| crystal | symmetry | functional | result |
|---|---|---|---|
| Ge4H9Br3Sn | P21/m | ML-r2SCAN+rVV10 shifted to the HSE06 gap | onset of direct absorption at 10 per μm 3.73 eV |
| C12H12N10NiTe4S2 | P-1, No. 2 | ML-r2SCAN+rVV10 | distance to the next valence band of its spin 0.126 eV |